Machine-learning estimates

Compound, Theory, Remark, Volumetric mass density [g/cm³]
amorphous Sn66Ge24Se10 oxide, ML-r2SCAN+rVV10, a learned potential made the glass, 5.79
amorphous Zn84Hf16 oxide, ML-r2SCAN+rVV10, a learned potential made the glass, 6.41
B0.89Ti0.11O0.964N0.394 glass, ML-r2SCAN+rVV10, a learned potential made the glass, 2.28
71SiO2–16.8Y2O3–12.3La2O3 glass (mol%), ML-r2SCAN+rVV10, a learned potential made the glass, 4.06